Predictions of a model fitted to DFT for real and hypothetical materials

ML-r2SCAN+U shifted to the HSE06 gap run on FrCeFe3AsSe2O14 (P-3) finished: refractive index at 589 nm (across c) = 1.9